Estimated by a model fitted to DFT

crystal & method & work of separation [J/m²] \\
\hline
P63/mmc CaIn2P2(10-10) on a Fm-3m LiI(100) substrate & ML-predicted r²SCAN+rVV10 & 0.35 \\